Estimates, from a fitted model

# ML-estimated lattice constant c [Å]; ML-estimated highest phonon frequency ω_max [cm-1]; ML-estimated atomic volume [Å³]
I4/mmm Fe₁₀V₂Ca is 4.897 343 13.29
P4/nmm AgPrN₂ is 8.60 618 14.96
I4₁/amd CeSi₁.₈C₀.₂ is 12.41 555 19.93
I4/mmm Hf₀.₉Zr₀.₁Al₃ is 16.48 335 17.14
P3₁21 Ge₀.₆Si₀.₄O₂ is 7.74 1081 12.85
R3̄c RhYbSr₃Se₆ is 12.48 219 25.4
P6₃/mmc OsSrGe is 8.44 258 22.7
I4/mmm ErAs₂ is 7.76 224 21.0